{"compound": "amorphous SiO2/HfO2 with an oxide layer of 50% Na and 50% Ge", "method": "ML-r2SCAN", "remark": "a learned potential made the glass; this method failed a lab check; the HfO2 is largely crystalline", "shift in threshold voltage [V]": -0.87}
{"compound": "amorphous SiO2/HfO2 with an oxide layer of 75% Dy and 25% Po", "method": "ML-r2SCAN", "remark": "a learned potential made the glass; this method failed a lab check; the HfO2 is largely crystalline", "shift in threshold voltage [V]": -0.68}
{"compound": "amorphous SiO₂/HfO₂ interface modified by an oxide layer of 50 at.% Sc and 50 at.% W on a cation basis", "method": "ML-r2SCAN", "remark": "a learned potential made the glass; this method failed a lab check; the HfO2 is largely crystalline", "shift in threshold voltage [V]": -0.14}
{"compound": "amorphous SiO₂/HfO₂ interface modified by an oxide layer of 50 at.% In and 50 at.% Nb on a cation basis", "method": "ML-r2SCAN", "remark": "a learned potential made the glass; this method failed a lab check; the HfO2 is largely crystalline", "shift in threshold voltage [V]": -0.14}